Surrogate-model predictions

{"compound": "KTaO3(110) [Pm-3m] on top of CuScO2(11-22) [P63/mmc]", "method": "ML-predicted r2SCAN+rVV10", "work of separation per unit area [J/m2]": 1.68}
{"compound": "Fe(110) on BaF2(111) (fluorite structure)", "method": "ML-predicted r2SCAN+rVV10", "remark": "this method failed a lab check: a work of adhesion's change between two substrates", "interface separation energy [J/m2]": 0.71}
{"compound": "Be(0001) [P63/mmc] on top of TaSi2(0001) [P6422]", "method": "ML-predicted r2SCAN+rVV10", "work of separation per unit area [J/m2]": 3.11}
{"compound": "Ag(100) [Fm-3m] on top of Ca3PN(100) [Pm-3m]", "method": "ML-predicted r2SCAN+rVV10", "remark": "this method failed a lab check: work of separation", "work of separation per unit area [J/m2]": 1.08}